These calculated values have been blurred a little, so none is exact

approximate HSE06 run on InGaZnO4 (P2/m), N on O's site next to a vacancy of Ga, an ordered alloy (remark: the host may rearrange around N_O–v_Ga(+1); the host may rearrange around v_Ga(0); v_Ga can rearrange into a lower defect) finished: association energy (energy cost of separating the pair) for (N_{O}–V_{Ga})^{1+} from N_{O}^{1+} + V_{Ga}^{0} = 5.67 eV
approximate HSE06 run on 4H-silicon carbide, boron–vacancy defect pair (B_{Si}–V_{C}) finished: (0/1-) acceptor level above the valence band = 3.01 eV
approximate HSE06 run on m-zirconia, magnesium–hydrogen defect pair (Mg_{Zr}–H_{i}) finished: association energy (energy cost of separating the pair) for n-type limit, EF = Ec = -0.23 eV
approximate HSE06 run on tetragonal SrTiO3 (I4/mcm), Al on Ti's site next to Mg on Ti's site (remark: sensitive to the host's soft mode; the perfect host can distort, which the reference lacks; the host may rearrange around Al_Ti–Mg_Ti(0); the host may rearrange around Mg_Ti(0)) finished: association energy (energy cost of separating the pair) for neutral defects = -0.32 eV
approximate HSE06 run on alpha-quartz silica (P3_221, #154), nitrogen–sodium defect pair (N_{O}–Na_{i}) (remark: the host may rearrange around N_O–Na_i(-2); some electrons of N_O–Na_i(-2) may be the host's own) finished: (0/2-) transition level above the valence band = 8.07 eV
approximate HSE06 run on silicon, selenium–nickel defect pair (Se_{Si}–Ni_{i}) finished: association energy (energy cost of separating the pair) for (Se_{Si}–Ni_{i})^{0} from Se_{Si}^{0} + Ni_{i}^{0} = 0.16 eV
approximate HSE06 run on monoclinic HZO (Pc, #7), aluminum–magnesium defect pair (Al_{Hf}–Mg_{Hf}), modeled as an ordered alloy finished: association energy (energy cost of separating the pair) for (Al_{Hf}–Mg_{Hf})^{3-} from Al_{Hf}^{1-} + Mg_{Hf}^{2-} = -0.03 eV
approximate HSE06 run on corundum (alumina), oxygen self-interstitial finished: (1+/0) donor level above the valence band = 1.02 eV
approximate HSE06 run on gallium arsenide, copper–tin defect pair (Cu_{Ga}–Sn_{Ga}) finished: association energy (energy cost of separating the pair) for n-type limit, EF = Ec = 0.55 eV
approximate HSE06 run on bixbyite In2O3 (Ia-3), N on O's site next to interstitial F (remark: N_O–F_i(+4) can rearrange into a lower defect; N_O–F_i(+4) may not be converged; N_O–F_i(+3) can rearrange into a lower defect; N_O–F_i(+3) is lower with its parts further apart; N_O–F_i can rearrange into a lower defect) finished: (4+/3+) transition level above the valence band = 1.04 eV
approximate r²SCAN run on monoclinic hafnium oxide, V_{O}-mediated F_{O} diffusion, +1 charge state finished: migration energy for two-dimensional diffusion in the (1 0 0) plane = 2.54 eV
approximate HSE06 run on TiO2 (I41/amd), Zn migration by the interstitial mechanism, anatase, charge +2 finished: migration barrier in all three dimensions = 0.48 eV